Note: every value here is a machine-learned estimate of the named method's result; none was calculated or measured. Some random noise has been added.

For the neutral complex binding energy of one Li atom in place of a host Ge atom and the Au-on-Ge substitution in adjacent positions in the SiGe, ordered as zinc blende (the real alloy is random) lattice, estimated HSE06 yields 0.79 eV.
If estimated r2SCAN+rVV10 is used for the Rh(001)-on-AlF3(10-10) (rhombohedral trifluoride structure) interface carrying a sheet density of 2.5e14 C atoms per cm² (remark: this method failed a lab check: a work of adhesion's change between two substrates), the resulting relaxed interfacial work of separation is 0.4 J/m2.
We consider In substituting for Si immediately neighbouring Au occupying one Si site in silicon, for which the estimated HSE06 neutral complex binding energy is 0.65 eV.
In the estimated HSE06 description of the Na_i defect immediately neighbouring interstitial Au in Si2N2O, the binding energy (drop in energy from two distant neutral defects to one neutral pair) is 3.37 eV.
Note that the estimated HSE06 binding energy (neutral pair relative to its separate neutral parts, positive if bound) for a defect pair in GeO2 (P42/mnm) with a single Be atom replacing Ge next to the Fe interstitial is 5.9 eV.
When Al on a host lattice site in the first coordination shell of substitutional La on the Si site in silicon is treated with estimated HSE06, the neutral-pair binding energy is 1.2 eV.
Next is the In(101)/CoSi2(110) (fluorite structure) interface after the addition of 5.0e14 H atoms per square centimetre (remark: not checked against measurements), where estimated r2SCAN puts the relaxed separation energy per unit area at 0.96 J/m².
Modelling Pd(111) in contact with BaO-ended BaSnO3(001) (cubic perovskite structure) across an interface containing a sheet density of 2.0e14 F atoms per cm² (remark: not checked against measurements) with estimated r2SCAN, one finds that the relaxed work of separation is 0.5 J/m2.
Our estimated HSE06 estimate of the binding energy of the added interstitial for the complex formed when one Ag atom in an interstitial position joins the P2V complex in Si (Fd-3m) (remark: all defects neutral) is 4.0 eV.
Method: estimated r2SCAN+rVV10; property: work of separation (relaxed, with the impurity staying on whichever surface gives the lower energy); structure: scheelite-type CaMoO4(112) covered first with B at an areal density of 13.4 nm^-2 and then with Pb(111) (remark: this method failed a lab check: a work of adhesion's change between two substrates); value: 0.4 J/m².
Next is rock-salt MgO containing substitutional H on the O site and the P-on-O substitution as nearest neighbours, where estimated HSE06 puts the pairing energy (isolated neutral defects minus neutral pair, positive if bound) at about 1.6 eV.
